A fitted model's guesses for possibly hypothetical materials

Calculations on a Sr(111)/N-ended ε-Fe2N-structured Ta₂N(11−21) stack with ML-r2SCAN+rVV10 (remark: this method failed a lab check) yield a W_sep of 1.67 J/m². Calculations on B₁₁Co₁₇Fe₇₂ metallic glass with ML-r2SCAN (remark: a learned potential made the glass; the modulus is about 15% above a fully relaxed glass's) yield a Young's modulus E of 159 GPa. With ML-r2SCAN+rVV10, we obtain for R-3m RbNdO2(10-14) on P42/mnm MgH2(110) (remark: this method failed a lab check) a W_sep of 0.60 J/m². Calculations on Co₁₆Fe₇₃Sc₁₁ metallic glass with ML-r2SCAN (remark: a learned potential made the glass) yield an energy of formation of 0.05 eV atom⁻¹. Calculations on Fe on Sc's site in CuZnSc2GeSi2BN8 (Pc) with an ML model of the study of a defect (r2SCAN, against HSE06's band edges) (remark: further charges may be stable) yield a defect formation enthalpy at mid-gap EF under the growth conditions most favourable to the defect of 0.29 eV. With ML-r2SCAN with HSE06 band edges, we obtain for the Zr₂Pd/AlGaN₂(0001) contact (remark: this method failed a lab check) an electron Schottky barrier of 1.28 eV. Calculations on the HgₓCd₁₋ₓSe (x = 0.375)/GaAs heterojunction on In₀.₂₅Al₀.₇₅As(001) with ML-HSE06 with spin–orbit coupling (remark: this method failed a lab check) yield an electron barrier from Hg₀.₃₇₅Cd₀.₆₂₅Se into GaAs of 0.84 eV. With ML-r2SCAN, we obtain for orthorhombic Sn₈AlGeTe₄ (Ama2) an incompressibility of 32.0 GPa. With ML-r2SCAN+rVV10, we obtain for monolayer InSe on VTe2 an unrelaxed interfacial cleavage energy of 0.25 J/m². Calculations on the (116) surface of PaCo2Ge2 (I4/mmm) with ML-r2SCAN yield a γ_surf of 1.53 J/m². With ML-r2SCAN, we obtain for orthorhombic CuIr₂Ca₂ (Immm) (remark: without LO-TO splitting) an ω_max(Γ) of 251 cm^-1. Calculations on monoclinic Rb₂Be(SN₄)₂·2H₂O (P2₁/c) with ML-r2SCAN yield a CBM effective mass of 0.73 m₀. Calculations on R3m InSe(0001) on R-3m PtCoO2(01-12) with ML-r2SCAN+rVV10 (remark: this method failed a lab check) yield a W_sep of 0.49 J/m². With ML-r2SCAN, we obtain for orthorhombic Pt₂Sc₃Y₃SrRaO₁₅ (Pmmn) an E_f of -3.05 eV atom⁻¹. With ML-r2SCAN, we obtain for the V_Pd⁰ defect in monoclinic Pd₃Nd₂Ba₄ (Cm) (Pd-rich) a ΔEf of 1.53 eV. With ML-r2SCAN, we obtain for tetragonal In₂Ag₉Mg (P4/mmm) an incompressibility of 92 GPa.